# ML estimates for known or invented materials (not first-principles results)

formula & functional & remark & work per unit area to separate the interface into two free surfaces [J m-2] \\
\hline
Fe2P-type Pd2Si (11-21)/cubic TiN (100) & ML-r²SCAN+rVV10 & this method failed a lab check & 1.70 \\